Machine-learning estimates, not calculations

When Ru(10-10) (P6$_{3}$/mmc) on top of TiSb$_{2}$(110) (I4/mcm) is calculated with surrogate r²SCAN+rVV10, the work of separation is 3.59 J/m².

We ran surrogate r²SCAN+rVV10 on P4/mmm CoPt(101) on I4/mmm In(001) and found that its work of separation is 2.45 J/m².

When tetragonal ZnF2(110) with a cubic Tl2PtCl6(110) overlayer is calculated with surrogate r²SCAN+rVV10, the work of separation is 0.25 J/m².

We ran surrogate r²SCAN+rVV10 on Al(111) (Fm-3m) on top of TaAs(103) (I4$_{1}$md) and found that its work of separation is 1.57 J/m².

We ran surrogate r²SCAN+rVV10 on P-3m1 CaZn2As2(10-11) on R-3m RbLaS2(0001) and found that its work of separation is 0.17 J/m².

When PdHg(110) (P4/mmm) on top of YCo$_{5}$(10-10) (P6/mmm) is calculated with surrogate r²SCAN+rVV10, the work of separation is 2.79 J/m².

We ran surrogate r²SCAN+rVV10 on Ba$_{3}$In$_{2}$O$_{6}$(001) (I4/mmm) on top of TiCoSb(100) (F-43m) and found that its work of separation is 1.38 J/m².

We ran surrogate r²SCAN+rVV10 on BaSnO$_{3}$(110) (Pm-3m) on top of CsF(100) (Fm-3m) and found that its work of separation is 0.5 J/m².